{"formula": "Ba3Ga2O5At2", "sg": "No. 139", "xc": "ML-r2SCAN+rVV10 shifted to the HSE06 gap", "ideal solar cell efficiency for a 0.5 μm thick absorber with direct absorption only [%]": 17.5}
{"formula": "Tm5S7", "sg": "C2/m", "xc": "ML-r2SCAN", "energy of the lowest-lying plasmon [eV]": 1.4}